Estimated by a model fitted to DFT

estimated r²SCAN predicts that the Ge–vacancy pair moving on the Cd sublattice in CdTe (doubly negative) has a migration barrier of 1.56 eV. ML-predicted r²SCAN predicts that diffusion of interstitial Sb in garnet Y3Al5O12 (space group No. 230) (singly positive) has a migration barrier of 0.85 eV.